Machine-learning estimates, not calculations

## tetragonal ZrSiO4 (I4_1/amd), C–F complex (C_Si–F_O)
ML-predicted hybrid DFT (HSE06) results
remark: shallow levels aren't counted
ε(1−/3−) − Ev: 6.18 eV

## 4H-SiC, Si–Cl complex (Si_C–Cl_i)
ML-predicted hybrid DFT (HSE06) results
binding energy of the complex (> 0 is attractive) for Si_C^0 + Cl_i^1- -> (Si_C-Cl_i)^1-: 0.22 eV

## beta-Ga2O3, Lu–Zn complex (Lu_Ga–Zn_Ga)
ML-hybrid DFT (HSE06) results
remark: shallow levels aren't counted
ε(1+/0) − Ev: 0.66 eV

## rutile GeO2 (P4_2/mnm), Sb–W complex (Sb_Ge–W_Ge)
ML-estimated hybrid DFT (HSE06) results
remark: shallow levels aren't counted
Ec − ε(3+/2+): 1.5 eV

## monoclinic HfO2, Y–N complex (Y_Hf–N_i)
ML-predicted hybrid DFT (HSE06) results
remark: shallow levels aren't counted
ε(1−/2−) − Ev: 2.86 eV

## baddeleyite (ZrO2), Ga–W complex (Ga_Zr–W_Zr)
ML-predicted hybrid DFT (HSE06) results
binding energy of the complex (> 0 is attractive) for Ga_Zr^1- + W_Zr^1- + e⁻ -> (Ga_Zr-W_Zr)^3-: 0.01 eV

## HfZrO4 (Pc), Sc on Zr's site next to Y on Hf's site, an ordered alloy
ML-estimated hybrid DFT (HSE06) results
binding energy of the complex (> 0 is attractive) for Sc_Zr^0 + Y_Hf^0 -> (Sc_Zr-Y_Hf)^0: 0.85 eV

## cubic Rh (Fm-3m), Pd–vacancy pair moving on the Rh sublattice, fcc
ML-DFT (r2SCAN) results
migration barrier: 1.84 eV

## cubic Sc2O3, Mn–Be complex (Mn_Sc–Be_i)
ML-hybrid DFT (HSE06) results
remark: shallow levels aren't counted
ε(1+/0) − Ev: 3.56 eV

## cubic titanium nitride (TiN) (Fm-3m), Ni–vacancy pair moving on the N sublattice, rock-salt
ML-estimated DFT (r2SCAN) results
migration barrier: 3.45 eV

## 2H-WS2 (P6_3/mmc), Na–H complex (Na_W–H_i)
surrogate hybrid DFT (HSE06) results
remark: shallow levels aren't counted
ε(1−/2−) − Ev: 0.57 eV

## cubic zinc selenide (ZnSe) (F-43m), Be hopping between interstitial positions, zinc-blende, q=0
surrogate DFT (r2SCAN) results
migration barrier: 0.75 eV

## BAs (F-43m), Mn migration by the interstitial mechanism, zinc-blende, charge -1
estimated DFT (r2SCAN) results
migration barrier: 1.76 eV

## MgO (Fm-3m), B on Mg's site next to Y on Mg's site
surrogate hybrid DFT (HSE06) results
remark: shallow levels aren't counted
acceptor ionization energy (0/1−): 5.97 eV

## cubic yttrium oxide (Y2O3) (Ia-3), S–vacancy pair moving on the O sublattice, bixbyite, q=0
surrogate DFT (r2SCAN) results
migration barrier: 2.89 eV

## rutile SnO2 (P4_2/mnm), Be–C complex (Be_Sn–C_O)
ML-estimated hybrid DFT (HSE06) results
binding energy of the complex (> 0 is attractive) for Be_Sn^2- + C_O^2+ -> (Be_Sn-C_O)^0: 3.03 eV